Rough figures, taken from calculations and perturbed at random

Calculations on the Liᵢ-Au_Si complex in diamond cubic Si with approximate HSE06 hybrid DFT yield a charge-state transition level (2−/−) referenced to the VBM of 1.47 eV.
Calculations on the Si_Zr-Ge_Zr complex in baddeleyite (ZrO₂) with approximate HSE06 hybrid DFT yield a charge-state transition level (2−/0) referenced to the VBM of 3.92 eV.
With approximate HSE06 hybrid DFT, we obtain for the Vac_O defect in monoclinic HfZrO₄ [Pc] (ordered alloy) a charge-state transition level (+/2+) referenced to the VBM of 3.46 eV.
Calculations on the N_O defect in rock-salt MgO with approximate HSE06 hybrid DFT (remark: N_O(+4) may not be converged) yield a charge-state transition level (3+/4+) referenced to the VBM of 0.56 eV.
With approximate HSE06 hybrid DFT, we obtain for the Hᵢ-P_Si complex in β-SiC a charge-state transition level (0/2+) referenced to the VBM of 1.56 eV.
Calculations on the Zn_Ga-Ca_Ga complex in wurtzite GaN [P6₃mc] with approximate HSE06 hybrid DFT yield a charge-state transition level (2−/−) referenced to the VBM of 1.75 eV.
With approximate HSE06 hybrid DFT, we obtain for the In_Hf defect in polar orthorhombic HfO₂ [Pca2₁] (remark: some electrons of In_Hf(-3) may be the host's own; the host may rearrange around In_Hf(-3)) a charge-state transition level (3−/−) referenced to the VBM of 5.23 eV.